# Surrogate-model predictions for known or invented materials

Calculations on monoclinic PaSbS₄ (space group C2/m, #12) with ML-r²SCAN+rVV10 yield a mean lattice thermal conductivity with one isotope of each element at 300 K by the Boltzmann equation in r2SCAN of 3 W/(m K). With ML-r2SCAN, we obtain for tetragonal La₅GaAl₂ (space group I4/mcm, #140) a formation energy of -0.4 eV per atom. Calculations on monoclinic Sr₈Bi₃AsSe₂ (space group P2₁/m, #11) with ML-r2SCAN yield a shear modulus of 18 GPa. Calculations on the KTa₀.₅Nb₀.₅O₃–SrZr₀.₇₅Hf₀.₂₅O₃ heterointerface grown on Ca₀.₅Pb₀.₅HfO₃(001) with an ML model of a dielectric-dependent hybrid + spin-orbit coupling (remark: this method failed a lab check) yield a hole barrier from the first layer into the second of 0.5 eV. With ML-r2SCAN, we obtain for NbSi2 on GaN(000-1) an interface energy of 1.7 J/m². Calculations on C7H8Cl2O4 (space group C2) with ML-r²SCAN+rVV10 yield a hole mass of 8 m_e. With ML-r2SCAN, we obtain for ScTa6TiB4C5 (space group Cm) a shear modulus of 209 GPa. Calculations on ScGa2 on 4H-SiC(000-1) with ML-r²SCAN with HSE06 band edges (remark: this method failed a lab check) yield an electron barrier of 1.3 eV. With ML-r²SCAN+rVV10, we obtain for monoclinic Se₉H₁₄O₅ (space group Cc, #9) a predicted band gap of 1.6 eV. Calculations on orthorhombic KInAs₄ (space group Pnma, #62) with ML-HSE06 yield a predicted band gap of 1.0 eV. Calculations on K(110) bonded to Li₃PO₄(010) with ML-r²SCAN+rVV10 with HSE06 band edges yield an electron barrier of 2.4 eV. With ML-r²SCAN with HSE06 band edges, we obtain for Co incorporated on the Ge sublattice (Co_{Ge}) in orthorhombic CdGeAsP (space group I2₁2₁2₁, #24) (remark: further charges may be stable) a transition level above valence band (0/-1) of 0.5 eV. With ML-r²SCAN+rVV10, we obtain for W(110) bonded to Si-terminated Mo₃Si(110) (remark: this method failed a lab check) a work of separation of 4.7 J/m². With ML-HSE06, we obtain for hexagonal BiTa₇O₁₉ (space group P6₃22, #182) an electronic permittivity of 5.0. With ML-r2SCAN, we obtain for Sc₂O₃-TiO₂-SiO₂ glass (28.2 mol% Sc₂O₃ and 28.2 mol% SiO₂, balance TiO₂) (remark: a learned potential made the glass) a formation energy of -3.2 eV/atom. With ML-r²SCAN on a learned potential's paths, we obtain for Mgᵢ migration in tetragonal magnesium carbodiimide (space group I-42d, #122) (ion charge: 2, path: the easiest) a migration barrier of 0.3 eV.